# Neural-network predictions for real and hypothetical materials (not simulated directly)

| Compound | Symmetry | Method | DOS at EF with SOC [per eV per atom] |
|---|---|---|---|
| BiNi₇Sn₂ | P4̄m2 | ML-r2SCAN | 0.618 |
| SrCr5Se8 | Cm | ML-r2SCAN | 0.294 |
| CuPt | P6₃/mmc | ML-r2SCAN | 0.442 |
| GaMg₆O | I4/mmm | ML-r2SCAN | 0.281 |
| Au₂Ga₄Zr₃ | C2/m | ML-r2SCAN | 0.421 |
| AgAu₃NaNbRh₂ | Cmce | ML-r2SCAN | 0.352 |
| Er₄PSiTe₂ | P2/m | ML-r2SCAN+rVV10 | 0.259 |
| MnClPdSb | I-4m2 | ML-r2SCAN | 0.282 |